Estimates, from a fitted model

# ML-estimated E_g [electronvolts]; ML-estimated energy of formation [eV per atom]; ML-estimated bulk modulus [gigapascals]; ML-estimated thermal conductivity [W/(m K)]; ML-estimated highest phonon frequency [cm^-1]
MgSmZnSe<sub>3</sub> is 2.19 -1.51 50.1 1.04 270
Ho4Hf2PtS12 is 1.38 -1.90 68 1.78 360
CaGe<sub>0.38</sub>Si<sub>0.62</sub>O<sub>3</sub> is 5.92 -3.13 101 2.47 1000
K<sub>4</sub>B<sub>4</sub>Be<sub>6</sub>F<sub>10</sub>O<sub>9</sub> is 8.56 -3.14 43.4 2.94 1300
SrSnGeO<sub>5</sub> is 4.26 -2.40 106 3.22 860
S<sub>0.96</sub>Se<sub>0.04</sub> is 2.58 -0.02 10.0 1.55 510
hexagonal Cd<sub>3</sub>AsS<sub>4</sub>Br (space group P6<sub>3</sub>mc) is 2.55 -0.61 36.0 0.79 370
K2PdI3.13F0.87 is 1.33 -1.34 13.4 0.78 310
O<sub>4</sub>C is 5.32 -0.27 7.8 3.13 1900
BaTa<sub>4</sub>O<sub>11</sub> is 4.13 -3.21 173 2.48 900
EuAl<sub>2</sub>Se<sub>4</sub> is 2.78 -1.51 36.8 1.47 390
hexagonal Ba<sub>5</sub>Ta<sub>1.96</sub>Sb<sub>0.04</sub>Cl<sub>2</sub>O<sub>9</sub> (space group P6<sub>3</sub>/mmc) is 4.36 -3.18 59 1.74 830
Tb<sub>4</sub>Sc<sub>0.04</sub>Cr<sub>0.96</sub>SbS<sub>9</sub> is 1.30 -1.73 69 0.75 380
B1 F6 Nd1 is 9.95 -3.77 55 2.34 1000
As<sub>4</sub>Pb<sub>9</sub>S<sub>14.85</sub>Sb<sub>0.15</sub> is 1.62 -0.38 28.8 0.59 350
SrAg2GeSe4 is 1.38 -0.77 40.6 0.51 270